Values estimated by a neural network for possibly hypothetical materials (not first-principles results).

According to ML-r2SCAN, non-crystalline aluminum-hafnium-boron (77 at.% Al, 4 at.% Hf and 19 at.% B) (remark: a learned potential made the glass; the modulus is about 15% above a fully relaxed glass's) has a Young's modulus of 104 GPa.
At the ML-r2SCAN+rVV10 level, Y18.2Hf8.7Ti7.6Si1.8O63.6 glass (remark: a learned potential made the glass) shows a Young's modulus of 123 GPa.
At the ML-r2SCAN+rVV10 level, amorphous N35Si33H32 at 2.031 g/cm³ (remark: a learned potential made the glass) shows a Young's modulus of 78 GPa.
According to ML-r2SCAN+rVV10, germanium-tellurium-selenium glass (44 at.% Ge, 26 at.% Te and 30 at.% Se) (remark: a learned potential made the glass) has a Young's modulus of 25.6 GPa.
At the ML-r2SCAN+rVV10 level, barium-arsenic-tellurium glass (15 at.% Ba, 33 at.% As and 52 at.% Te) (remark: a learned potential made the glass) shows a Young's modulus of 21.2 GPa.
According to ML-r2SCAN+rVV10, silver-titanium-selenium-sulfur glass (23 at.% Ag, 14 at.% Ti, 46 at.% Se and 17 at.% S) (remark: a learned potential made the glass) has a Young's modulus of 33.6 GPa.
According to ML-r2SCAN+rVV10, In31.9Sr17.9O19.1N31.1 glass (remark: a learned potential made the glass) has a Young's modulus of 67 GPa.
According to ML-r2SCAN+rVV10, La20.4In11Bi5.7Zn3.7O59.3 glass (remark: a learned potential made the glass) has a Young's modulus of 74 GPa.